Mn4MgO6 (Cmmm, no. 65) was studied in ML-DFT (r2SCAN), where its shear modulus of elasticity equals 66 GPa.

Within ML-r2SCAN+rVV10, Dy2Ti3Ga8O21 (C2/m, no. 12) is found to have a shear modulus of elasticity of 70 GPa.